Q: What does ML-r2SCAN+U give for YMnInO5 in P21/c?
A: The bulk modulus B0 is 163 GPa.

Task: estimate the ML-r2SCAN+rVV10 result for H24C39S2N3O in Cc.
Answer: CBM effective mass 3.1 m_e

Task: estimate the ML-r²SCAN result for a (01-18) slab of Mn4Al4Fe4MoW3 in R-3m.
Answer: surface energy γ 2.41 J m⁻²

Q: What does ML-r²SCAN give for Mn3Si2Ge2Au2 in C2/m?
A: The bulk resistivity at room temperature is 62 μΩ-cm.

Q: What does ML-r2SCAN+D3 give for non-crystalline Si-As-Te (18 at.% As and 15 at.% Te, balance Si) (remark: a learned potential made the glass)?
A: The predicted electronic gap not counting tail states is 1.46 eV.

Q: What does ML-r2SCAN+U give for FeTiSnO6 in Cm?
A: The shear modulus μ is 82 GPa.

Task: estimate the ML-r²SCAN result for a dilute Mo solute in Sn in I41/amd.
Answer: solution energy referenced to the solute's elemental chemical potential 2.18 eV

Q: What does ML-r2SCAN+rVV10 give for a (001) slab of Tl2NpSnS4 in P2/m?
A: The ionization potential is 4.20 eV.

Task: estimate the ML-r²SCAN result for non-crystalline Te-Sb-Se-Ge (25 at.% Sb, 25 at.% Se and 14 at.% Ge, balance Te) (remark: a learned potential made the glass).
Answer: ε(0) 29.6

Task: estimate the ML-r2SCAN+rVV10 with HSE06 band edges result for interstitial Cd in YCdScTe4 in Imma (in the growth that favours it most) (remark: further charges may be stable).
Answer: defect formation energy at mid-gap 0.58 eV

Q: What does ML-HSE06 give for Ca2Mg2CdCuNiO7 in C2?
A: The predicted E_gap is 2.87 eV.

Q: What does ML-r²SCAN give for RbNb3BiTe2PO16 in P-1 (remark: without LO-TO splitting)?
A: The highest optical phonon frequency at Γ is 1069 cm-1.

Q: What does an ML model of a dielectric-dependent hybrid with spin–orbit coupling give for PbZr0.75Sn0.25O3/PbZrO3, pseudomorphic on KTa0.5Nb0.5O3(001) (remark: this method failed a lab check)?
A: The barrier height for electrons going from PbZr0.75Sn0.25O3 to PbZrO3 is 0.20 eV.

Task: estimate the ML-PBEsol result for Sr9AlFe3Cu6B2P6 in P-62m.
Answer: bulk resistivity at room temperature 87 μΩ-cm

Q: What does ML-r²SCAN give for Sr8CaGa4TeO18 in P1?
A: The hole effective mass mh* is 10.4 m_e.

Task: estimate the ML-r2SCAN+rVV10 with HSE06 band edges result for Te on Ga's site in AgGaTe2 in I-42d (remark: further charges may be stable).
Answer: donor level (+/0) above Ev 0.40 eV

Task: estimate the ML-DD-RSH-CAM result for the V_Se defect in MnPSe3 in R-3 (remark: further charges may be stable).
Answer: acceptor level (0/−) above Ev 2.08 eV

Task: estimate the ML-PBEsol result for Ta3PbB2 in P-3m1.
Answer: predicted E_gap 0.00 eV

Q: What does ML-HSE06 with spin–orbit coupling give for Ge/Al0.5625Ga0.4375As on GaAs(001) (remark: this method failed a lab check)?
A: The barrier height for electrons going from Ge to Al0.5625Ga0.4375As is 0.25 eV.

Q: What does ML-DD-RSH-CAM give for the F_Se defect in Ag2CdGeTeSe3 in Cm (remark: further charges may be stable)?
A: The donor level (+/0) above Ev is 0.92 eV.

Q: What does ML-r2SCAN+D3 give for non-crystalline As-Sb-Te (14 at.% Sb and 14 at.% Te, balance As) (remark: a learned potential made the glass)?
A: The energy of formation is 0.07 eV per atom.

Q: What does ML-r2SCAN with HSE06 band edges give for the Gd5Si3/diamond(110) interface (remark: this method failed a lab check; 4f levels left out)?
A: The Schottky barrier height for electrons is 4.13 eV.

Q: What does ML-r²SCAN give for non-crystalline Hf-H-N-Si (28 at.% H, 24 at.% N and 19 at.% Si, balance Hf, 2.310 g/cc) (remark: a learned potential made the glass)?
A: The ε(0) is 15.6.

Q: What does ML-r²SCAN give for a film of Ir3Al on a-HfO2 (remark: a learned potential made the glass)?
A: The work per unit area to separate the interface without relaxation is 2.59 J m⁻².